crystal & space group & system & method & remark & result \\
\hline
ordered Mg0.5Cd0.5S & I-42d & - & ML-r2SCAN+rVV10 & - & volume 23.8 Å³/atom \\
Ca4Pt2Ga & Pmm2 & - & ML-r2SCAN & - & 12 component of the elastic stiffness tensor in Voigt notation 37 GPa \\
MgSc2Mn4Ga7 & Imm2 & - & ML-r2SCAN & - & mass density 5.94 g cm⁻³ \\
SrCa2PbSe4 & P4/mmm & calculated at 300 K & ML-r2SCAN & - & lattice thermal diffusivity α_L 2.45 mm²/s \\
ordered Sc2Al0.75In0.25Pt2 & Immm & - & ML-r2SCAN & - & CIELAB lightness L* 75.5 \\
CaMnPd2O6 & R3 & - & ML-r2SCAN+U+rVV10 & - & estimated lowest direct bandgap 0.83 eV \\
CaTi(SO4)3 & R3c & - & ML-r2SCAN & - & estimated lowest direct bandgap 2.82 eV \\
CsAs4O6I & P6/mmm & calculated at 300 K & ML-r2SCAN+rVV10 & - & median heat-carrier MFP 13.3 nm \\
CrBi12Se19S3 & C2 & - & ML-r2SCAN+rVV10 & - & 12 component of the elastic stiffness tensor in Voigt notation 22 GPa \\
Ag2TiGeO5 & P21/c & - & ML-r2SCAN+rVV10 & - & estimated lowest direct bandgap 1.65 eV \\
C13H13ClO2 & R-3m & - & ML-r2SCAN+rVV10 shifted to the HSE06 gap & - & Abbe no. 20.5 \\
MnGa5Bi3Te4S9 & I-4 & - & ML-r2SCAN+rVV10 & - & transverse speed of sound 1.79 km s⁻¹ \\
ScAl3Sb4 & Cm & - & ML-r2SCAN & - & lattice vibrational free energy at 600 K -161 meV/atom \\
Nd2Sr2O5 & Pbam & - & ML-r2SCAN and HSE06 & - & n_max − n_min 0.040 \\
Cs2MnGdBr6 & I4/mmm & - & ML-r2SCAN+U+rVV10 & - & effective mass of electrons in the (001) plane 15.0 m_e \\
Ca2CoAg7 & P-4m2 & - & ML-r2SCAN & - & ħω_p (intraband, unscreened) 4.18 eV \\
CaPd4B & P6/mmm & - & ML-r2SCAN & - & reflectance at a wavelength of 650 nm 56.3 % \\
ZnSe (zinc selenide) & P63mc & N_Se defect, growth conditions most conducive to defect formation & ML-r2SCAN with HSE06 band edges & further charges may be stable & formation energy at the VBM for charge state -1 2.87 eV \\
CoHfF6 & R-3m & - & ML-r2SCAN+U & - & energy separation to the next valence band of the same spin 0.003 eV \\
Y5HfZn4 & P4/mmm & - & ML-r2SCAN & - & energy of the lowest-lying plasmon 13.1 eV \\
Sr3MgTe4 & P4/mmm & - & ML-r2SCAN+rVV10 & - & lattice vibrational free energy at 600 K -237 meV/atom \\
LaYV2O8 & I-4m2 & at 300 K & ML-r2SCAN & - & heat-capacity-weighted phonon–phonon linewidth in per cent of frequency 2.56 \\
Tb3Ni7Al2 & R-3m & - & ML-r2SCAN & 4f moments left out & magnetic energy difference ΔE = E_other − E_FM (lowest-energy other order) 1 meV per magnetic atom \\
Ba8LaSc7O24 & Cm & - & ML-r2SCAN+U shifted to the HSE06 gap & - & α_dir(589 nm) 0.0 per μm \\